# Learned estimates of DFT results for real and hypothetical materials

ZrIBr (Cm), temperature: 300 by ML-r2SCAN+rVV10 → mean lattice thermal conductivity with one isotope of each element at 300 K by the Boltzmann equation in r2SCAN 8.2 W/(m K)
Sr2PtAlO6 (R-3m), (0001) surface by ML-r2SCAN meta-GGA → surface energy 1.11 J/m2
Zr(0001)–ML phosphorene interface by ML-r2SCAN+rVV10 with HSE06 band edges (remark: this method failed a lab check) → electron barrier 0.80 eV
ScCu/AlP(001) stack by ML-r2SCAN with HSE06 band edges (remark: this method failed a lab check) → electron barrier 0.26 eV